{"compound": "Zn₅TaZr₄", "space_group": "P4/mmm", "method": "ML-DFT-r2SCAN", "E_coh per atom [eV/atom]": 4.02}
{"compound": "W₂Bi₂O₅", "space_group": "Immm", "method": "ML-DFT-r2SCAN", "E_coh per atom [eV/atom]": 5.35}
{"compound": "Sn₃Ca₃Na₂Ge₂Se₆", "space_group": "C2", "method": "ML-r2SCAN+rVV10", "E_coh per atom [eV/atom]": 3.89}
{"compound": "MgCuP₂O₇", "space_group": "C2", "method": "ML-DFT-r2SCAN", "E_coh per atom [eV/atom]": 5.22}
{"compound": "Co8PdPt", "space_group": "P3m1", "method": "ML-DFT-r2SCAN", "E_coh per atom [eV/atom]": 4.76}
{"compound": "HfSeS₄", "space_group": "Pmn2₁", "method": "ML-r2SCAN+rVV10", "E_coh per atom [eV/atom]": 4.59}
{"compound": "SnCdLi₂Te₄", "space_group": "Pmn2₁", "method": "ML-r2SCAN+rVV10", "E_coh per atom [eV/atom]": 2.85}
{"compound": "AuPt₂Mg₈", "space_group": "Immm", "method": "ML-DFT-r2SCAN", "E_coh per atom [eV/atom]": 3.14}
{"compound": "Zn₂₀Hf₂Y", "space_group": "Pma2", "method": "ML-DFT-r2SCAN", "E_coh per atom [eV/atom]": 2.21}
{"compound": "ordered Y₂CS₀.₅Se₀.₅", "space_group": "P6̄m2", "method": "ML-DFT-r2SCAN", "E_coh per atom [eV/atom]": 6.12}
{"compound": "C₁₂H₁₁ClN₄O₄", "space_group": "P1̄", "method": "ML-r2SCAN+rVV10", "E_coh per atom [eV/atom]": 4.90}
{"compound": "Al₂ZnAg₄Sc", "space_group": "R3̄m", "method": "ML-DFT-r2SCAN", "E_coh per atom [eV/atom]": 3.15}
{"compound": "Cu₂Cs₅Te₂I₁₅", "space_group": "Fm3̄m", "method": "ML-r2SCAN+rVV10", "E_coh per atom [eV/atom]": 2.46}
{"compound": "B₁₁H₂₀Br₂O₃", "space_group": "P1", "method": "ML-r2SCAN+rVV10", "E_coh per atom [eV/atom]": 4.04}
{"compound": "Mg₅OSe₄", "space_group": "R3̄m", "method": "ML-r2SCAN+rVV10", "E_coh per atom [eV/atom]": 3.94}
{"compound": "Cd₃GaHg₃BRh₂O₁₂", "space_group": "P1̄", "method": "ML-DFT-r2SCAN", "E_coh per atom [eV/atom]": 3.84}